# Properties predicted by machine learning for materials that may not exist (not simulated directly)

Q: What does ML-r²SCAN give for a Ta2C/AlN (0001) stack?
A: The interface energy is 1.9 J/m².

Q: What does ML-r2SCAN with HSE06 band edges give for a Cs vacancy defect (VCs) in barium cesium tin sulfide BaCs2SnS4 (space group C2/c) (at the allowed chemical potentials that minimize its formation energy) (remark: further charges may be stable)?
A: The formation energy with Fermi level in mid gap is 0.4 eV.

Q: What does ML-r2SCAN+rVV10 give for amorphous In38Sn35Mo15Ga12 oxide (remark: a learned potential made the glass)?
A: The formation energy is -1.9 eV/atom.

Q: What does ML-HSE06 give for a Si interstitial (Si(i)) in CsSiAsTe (space group P63mc) (remark: further charges may be stable)?
A: The transition level above valence band (+1/0) is 0.8 eV.